| Compound | Space group | Case | Theory | Remark | Result |
|---|---|---|---|---|---|
| LaHgPSe | P3m1 | - | ML-r²SCAN+rVV10 | - | formation energy -1.14 eV per atom |
| KLiC2 | Pnma | (010) surface, from the bulk band edges | ML-HSE06 | - | ionization potential 5.43 eV |
| a-Ta$_{0.34}$Te$_{0.56}$S$_{0.1}$ | - | - | ML-r²SCAN+rVV10 | a learned potential made the glass | formation energy -0.37 eV/atom |
| Zn0.5625Cd0.4375Se/In0.25Al0.75As on Zn0.375Cd0.625Se(001) | - | - | ML-HSE06 + spin-orbit coupling | this method failed a lab check | hole barrier from the first layer into the second -0.57 eV |
| perovskite SmTiO$_3$ | - | migration of the O vacancy, ion charge: -2, path: the easiest | ML-r²SCAN on a learned potential's paths | - | migration barrier 1.14 eV |
| Zn$_x$Cd$_{1-x}$Te (x = 0.3125)/Cd$_x$Mg$_{1-x}$Te (x = 0.5) heterojunction on a (001) CdSe$_{0.625}$Te$_{0.375}$ substrate | - | - | ML-HSE06 + spin-orbit coupling | this method failed a lab check | electron barrier from the first layer into the second 0.35 eV |
| KNa7Al8Te16 | I-42d | Te vacancy | ML-HSE06 | further charges may be stable | transition level above valence band (0/-1) 2.34 eV |
| ZnS(110)–Sc$_5$Si$_3$ interface | - | - | ML-r2SCAN | - | interface energy -1.05 J/m² |
| In2Sn3Ge2Sb6 | Pmmm | - | ML-r²SCAN+rVV10 | - | predicted band gap 0.00 eV |
| monolayer GaTe on Ru(10-11) | - | - | ML-r²SCAN+rVV10 | - | unrelaxed work of separation 1.46 J/m² |
| a-Ge$_{0.07}$As$_{0.12}$S$_{0.81}$ | - | - | ML-r²SCAN+rVV10 | a learned potential made the glass | Young's modulus 11.2 GPa |
| Ag7P10 | R32 | (10-10) surface | ML-RPBE | - | adsorption energy of COOH by RPBE -0.40 eV |
| CaZn2Te3 | Cc | - | ML-HSE06 | - | electronic permittivity 6.03 |
| largely disordered Ir3Zr on amorphous ZrO2 | - | - | ML-r2SCAN | a learned potential made the glass; this method failed a lab check | effective work function 4.32 eV |
| amorphous Si81Cr19 oxide | - | - | ML-r2SCAN | a learned potential made the glass | static dielectric constant 4.66 |
| Cs14Hf7FeS22 | P21 | - | ML-r²SCAN+rVV10 | - | mean electron effective mass 10.9 electron masses |
| PbCu$_6$Ru$_2$Mo$_3$O$_{18}$ | P6$_3$/m | neutral O vacancy, oxygen-rich environment | ML-r²SCAN+U | - | formation energy 3.27 eV |
| Sc2Si2Te5 | C2/m | - | ML-r²SCAN+rVV10 | - | hole mass 0.49 m_e |
| La$_2$GaGe$_6$ | C2/m | - | ML-PBEsol | - | shear modulus 42.3 GPa |
| Ta2NiO6 | P42/mnm | neutral Ni vacancy, Ni-rich | ML-r²SCAN+U | - | formation energy 5.33 eV |
| Fd-3m YNi2(111) on R-3m LaCuO2(11-20) | - | - | ML-r²SCAN+rVV10 | this method failed a lab check | work of separation 2.26 J/m² |
| TaXe$_8$I$_7$F$_{56}$ | I4 | - | ML-r2SCAN | - | hole mass 20.0 m_e |
| InAs(110) (F-43m)/AlGaAs$_2$(100) (P-4m2) [zincblende (110)] junction | - | - | ML-r²SCAN+rVV10 with HSE06 band edges | - | valence offset (film less substrate) 0.16 eV |
| CaCdBi4Te8 | I-4 | - | ML-HSE06 | - | electronic permittivity 14.6 |